# Surrogate-model predictions (not calculations)

Within ML-DFT-r2SCAN, MgMn2Se4 [Fd-3m] is found to have a plasma frequency of 2.0 eV.

Within ML-DFT-r2SCAN, the (10-13) surface of Ti2VN3 [P63/mmc] is found to have a surface energy of 2.1 J/m2.

Within an ML model of a dielectric-dependent hybrid+SOC, the interface of SrTiO$_3$ with SrZr$_{0.5}$Sn$_{0.5}$O$_3$ (substrate: CaTiO$_3$(001)) (remark: this method failed a lab check) is found to have an electron barrier from the first layer into the second of 2.5 eV.

GeS monolayer contacted by TaSe$_2$ was studied in ML-r2SCAN+rVV10, where its unrelaxed work of separation equals 0.3 J/m².

MnZrCl$_6$ [R$\bar{3}$, #148] was studied in ML-DFT-HSE06, where its estimated band gap equals 3.9 eV.

H-terminated diamond (111) covered by HfSi was studied in ML-r2SCAN with HSE06 band edges (remark: this method failed a lab check), where its electron barrier equals 4.6 eV.

amorphous Al$_{0.5}$Si$_{0.38}$La$_{0.12}$O$_{1.271}$N$_{0.279}$ was studied in ML-DFT-r2SCAN (remark: a learned potential made the glass), where its estimated gap with tail states equals 3.4 eV.

Within ML-r2SCAN+U, InBi$_2$Mo$_3$O$_9$ [I4$_1$/amd, #141] is found to have a hole mass of 4 m_e.

Within ML-DFT-r2SCAN, Sr$_2$GaTaO$_6$ (strontium gallium tantalate) [P2$_1$/c, #14] is found to have a shear modulus of 92 GPa.

Within ML-r2SCAN+rVV10 with HSE06 band edges, the L21 Co$_2$FeAl (110)/orthorhombic LaInO$_3$ (110) interface (remark: this method failed a lab check) is found to have an electron barrier of 1.5 eV.

Within ML-r2SCAN+rVV10, P11H11NO4S [P-1] is found to have a hole mass of 5 m_e.

Within ML-PBE0, ZnCl$_2$ (zinc chloride) [I$\bar{4}$3m, #217] is found to have an electronic permittivity of 2.6.

Within ML-r2SCAN+rVV10 with HSE06 band edges, P42/mbc PdSe(110) on C2/m HgCdO2(11-1) is found to have a valence offset (film less substrate) of 0.6 eV.

Within ML-r2SCAN with HSE06 band edges, AlGaN$_2$ (0001) covered by Ni$_4$B$_3$ (remark: this method failed a lab check) is found to have an electron barrier of 2.2 eV.

Fr$_2$PuCl$_6$ [P$\bar{3}$m1, #164] was studied in ML-r2SCAN+rVV10 (remark: without LO-TO splitting), where its highest zone-center phonon equals 290 cm-1.

Within ML-DFT-HSE06, amorphous Al$_{0.43}$Si$_{0.31}$Y$_{0.17}$La$_{0.09}$O$_{1.352}$N$_{0.202}$ (remark: a learned potential made the glass) is found to have an estimated gap with tail states of 4.7 eV.